HgAs2 in Pnnm, no. 58 was studied in ML-GGA-PBEsol, where its electron-phonon resistivity at 300 K equals 46.0 μΩ-cm. ScNiSi3 in I4mm, no. 107 was studied in ML-r²SCAN, where its compression modulus equals 131 GPa. Within ML-r²SCAN, a-Si0.62Ti0.38O1.085N0.61 (remark: a learned potential made the glass) is found to have an energy of formation per atom of -2.20 eV/atom. I vacancy in LaOI in P4/nmm (in the growth that favours it most) was studied in ML-r2SCAN with HSE06 band edges (remark: further charges may be stable), where its energy of defect formation with the Fermi level at the gap centre equals -0.43 eV. Within ML-GGA-PBEsol, a neutral Ti vacancy in Ti8Si in Pca21 (Ti-rich) is found to have a formation energy E_f of 1.88 eV. A neutral vacant tellurium site (VTe) in Ni2Sr4SbPTe2 in Pmmn, no. 59 (Te-rich) was studied in ML-r2SCAN+rVV10, where its formation energy E_f equals 4.36 eV. Within ML-r²SCAN, a neutral vacant nitrogen site (VN) in Zn3Y2N4 in P63/mmc, no. 194 (N-rich) is found to have a formation energy E_f of 1.72 eV. amorphous 51SnO2-30GeO2-19ZnO (mol%) was studied in ML-r2SCAN+rVV10 (remark: a learned potential made the glass), where its Young's modulus equals 104 GPa. Within ML-r²SCAN, Sc2FeZr3O6 in P4, no. 75 is found to have an E_f of -2.92 eV/atom. Within ML-r²SCAN, NaPO2F2 in C2/c, no. 15 is found to have a m_h of 11.4 m0. Within ML-r2SCAN+rVV10 with HSE06 band edges, monoclinic Al2Ge2O7(11-1) with a tetragonal ZrSiSe(001) overlayer (remark: this method failed a lab check) is found to have a φ_Bn of 1.25 eV. The (0001) surface of NdGeSe6 in P6/mmm was studied in ML-r2SCAN+D4, where its work function φ equals 5.63 eV.